Compound	Space group	System	Functional	Ionisation energy [eV]
trigonal TiBaP2S8 (0001)	P-3, #147	-	ML-DFT-r2SCAN	5.42
Fe2O(BO3)	Pmc21	(011) surface	ML-r2SCAN+U	5.23